According to ML-r²SCAN shifted to the HSE06 gap, Cs3YSr2O9 (P-3m1) has a long-wavelength refractive index of 1.8. According to ML-r²SCAN+rVV10 shifted to the HSE06 gap, C14H14RbN5O2 (P2/c) has a long-wavelength refractive index of 1.8. According to ML-r²SCAN+U shifted to the HSE06 gap, Ca2AsMoO6 (P2_1/c) has a long-wavelength refractive index of 2.3. According to ML-r²SCAN shifted to the HSE06 gap, CaNb4O11 (P6_322) has a long-wavelength refractive index of 2.3. At the ML-r²SCAN+U shifted to the HSE06 gap level, BaLaPuO6 (P21/c) shows a long-wavelength refractive index of 2.1. According to ML-r²SCAN+rVV10 shifted to the HSE06 gap, RaSm2Se4 (Pnma) has a long-wavelength refractive index of 2.5. According to ML-r²SCAN+rVV10 shifted to the HSE06 gap, AtCl (P2_1/c) has a long-wavelength refractive index of 2.5. According to ML-r²SCAN+rVV10 shifted to the HSE06 gap, Na2TeBr6 (P21/c) has a long-wavelength refractive index of 2.2. At the ML-r²SCAN shifted to the HSE06 gap level, Mg3Ga2ZrO8 (P-3m1) shows a long-wavelength refractive index of 1.8. At the ML-r²SCAN+rVV10 shifted to the HSE06 gap level, C15H11Br2AlN3 (C2/c) shows a long-wavelength refractive index of 2.0. According to ML-r²SCAN shifted to the HSE06 gap, Ba12SrCa3Ru8O36 (P-3m1) has a long-wavelength refractive index of 2.3. According to ML-r²SCAN+rVV10 shifted to the HSE06 gap, K2LaYbBi2 (P-4m2) has a long-wavelength refractive index of 2.9. According to ML-r²SCAN+U shifted to the HSE06 gap, Zr8TiV3Mo4S24 (R3) has a long-wavelength refractive index of 3.5. At the ML-r²SCAN+U shifted to the HSE06 gap level, Ca2FeNbO6 (I4/m) shows a long-wavelength refractive index of 2.2. According to ML-r²SCAN+rVV10 shifted to the HSE06 gap, In2SnO4 (Pc) has a long-wavelength refractive index of 2.2. According to ML-r²SCAN+rVV10 shifted to the HSE06 gap, Li2PaBr6 (P4_2/mnm) has a long-wavelength refractive index of 1.8. At the ML-r²SCAN+rVV10 shifted to the HSE06 gap level, Hf4Si3GeTe4S12 (Imm2) shows a long-wavelength refractive index of 2.8. According to ML-r²SCAN+rVV10 shifted to the HSE06 gap, UIClF (R3m) has a long-wavelength refractive index of 2.0. At the ML-r²SCAN+rVV10 shifted to the HSE06 gap level, Hf4H11C8S2ClO3 (P-42m) shows a long-wavelength refractive index of 2.1. At the ML-r²SCAN+U shifted to the HSE06 gap level, ZnFeTi(PO4)3 (R3c) shows a long-wavelength refractive index of 1.8. At the ML-r²SCAN shifted to the HSE06 gap level, Ca2OCl2 (Ibam) shows a long-wavelength refractive index of 1.7. According to ML-r²SCAN+U shifted to the HSE06 gap, Rb4MoW3F24 (Pmc21) has a long-wavelength refractive index of 1.55. According to ML-r²SCAN shifted to the HSE06 gap, ZnAlON (Pca2_1) has a long-wavelength refractive index of 2.0. According to ML-r²SCAN+rVV10 shifted to the HSE06 gap, AlAs2Se2Cl4 (P-1) has a long-wavelength refractive index of 2.3.